{"formula": "AgAu2NbTe4", "sg": "P-42m", "xc": "ML-HSE06", "predicted Eg [eV]": 1.41}
{"formula": "LiMgAlH₆", "sg": "Pnma", "xc": "ML-HSE06", "predicted Eg [eV]": 4.32}
{"formula": "Sc₈GeSe₄S₃", "sg": "R3̄m", "xc": "ML-HSE06", "predicted Eg [eV]": 0.00}
{"formula": "Sr2Pb2Ti3O10", "sg": "P1", "xc": "ML-DD-r2SCANH with spin-orbit coupling", "predicted Eg [eV]": 3.49}
{"formula": "SrAgAsSeS3", "sg": "P21/c", "xc": "ML-HSE06", "predicted Eg [eV]": 1.99}
{"formula": "TlGeSbO₆", "sg": "P312", "xc": "ML-HSE06", "predicted Eg [eV]": 2.10}
{"formula": "K₈ZnPdPb₂Cl₁₆", "sg": "C2/m", "xc": "ML-HSE06", "predicted Eg [eV]": 2.76}
{"formula": "SnGe₃S₄", "sg": "Pm", "xc": "ML-HSE06", "predicted Eg [eV]": 1.51}
{"formula": "Na₃Cu₃P₂", "sg": "R3̄m", "xc": "ML-GW (G0W0@HSE06)", "predicted Eg [eV]": 1.29}
{"formula": "Zn8Au7In3", "sg": "Cmmm", "xc": "ML-HSE06", "predicted Eg [eV]": 0.00}
{"formula": "PoP₂O₇", "sg": "R3̄", "xc": "ML-HSE06", "predicted Eg [eV]": 4.27}
{"formula": "Sn₃O₂F₂", "sg": "P2₁/c", "xc": "ML-HSEsol", "predicted Eg [eV]": 2.44}
{"formula": "BiCdO(PO₄)", "sg": "P2₁/c", "xc": "ML-HSE06", "predicted Eg [eV]": 4.87}
{"formula": "Y₂MgTiN", "sg": "P4/mmm", "xc": "ML-HSE06", "predicted Eg [eV]": 0.00}
{"formula": "CsMgGaAs₂", "sg": "Pnma", "xc": "ML-HSE06+D3", "predicted Eg [eV]": 1.16}
{"formula": "Ni₃AsP₂", "sg": "R3m", "xc": "ML-G0W0 with spin-orbit coupling", "predicted Eg [eV]": 0.45}